{"compound": "K3AuH4", "space_group": "#176", "method": "ML-HSE06 hybrid DFT", "electronic contribution to the dielectric constant": 3.15}
{"compound": "VOF3", "space_group": "#14", "system": "point defect Vac_F", "method": "ML-r²SCAN+rVV10 with HSE06 band edges", "remark": "further charges may be stable", "trap level Et − Ev (+/0) [eV]": 3.39}
{"compound": "Mg2ZnSe2S", "space_group": "#36", "method": "ML-r2SCAN meta-GGA", "average lattice thermal conductivity κL at 300 K without isotope scattering (Boltzmann transport equation, r2SCAN) [W/(m·K)]": 11.2}
{"compound": "FrCu2Br3", "space_group": "#25", "system": "neutral point defect V_Fr, in the francium-rich limit", "method": "ML-r²SCAN+rVV10", "E_form [eV]": 2.92}
{"compound": "P63/mmc Ru(0001) on P21/m In6S7(100)", "method": "ML-r²SCAN+rVV10 with HSE06 band edges", "remark": "this method failed a lab check", "Schottky barrier height for electrons [eV]": 0.10}
{"compound": "Al(110)/1L MoSi2N4 contact", "method": "ML-r²SCAN+rVV10 with HSE06 band edges", "remark": "this method failed a lab check", "Schottky barrier height for electrons [eV]": 0.23}
{"compound": "BaAu3P(130) surface", "space_group": "#63", "method": "ML-r2SCAN meta-GGA", "surface energy per unit area [J m⁻²]": 0.54}
{"compound": "BaSr3", "space_group": "C2/m", "system": "(100) surface", "method": "ML-r²SCAN+rVV10", "E_vac − EF [eV]": 2.52}
{"compound": "Ba2ThPd3", "space_group": "Immm", "method": "ML-r2SCAN meta-GGA", "intraband plasma frequency [eV]": 3.22}
{"compound": "Rb3NaNi2I2O12", "space_group": "C2/m", "method": "ML-r2SCAN meta-GGA", "E_f [eV/atom]": -1.08}
{"compound": "YRuAl3", "space_group": "Pm-3m", "system": "(211) surface", "method": "ML-r2SCAN meta-GGA", "E_vac − EF [eV]": 3.83}
{"compound": "KBaPrWO6", "space_group": "#216", "method": "ML-r²SCAN+U", "αV/3 at 300 K [ppm/°C]": 8.6}
{"compound": "Li4C4Bi", "space_group": "#166", "method": "ML-r2SCAN meta-GGA", "room-temperature resistivity [μΩ·cm]": 17.4}
{"compound": "MgGaCrO4", "space_group": "#91", "method": "ML-r²SCAN+U and HSE06", "static k value": 8.7}
{"compound": "cubic CaF2(110) with a tetragonal CaWO4(001) overlayer", "method": "ML-r²SCAN+rVV10", "remark": "this method failed a lab check", "work of separation (WoS) [J m⁻²]": 0.69}
{"compound": "LaIr2 on Si(001), with segregated W", "method": "ML-r²SCAN with HSE06 band edges", "remark": "this method failed a lab check", "Schottky barrier height for electrons [eV]": 0.52}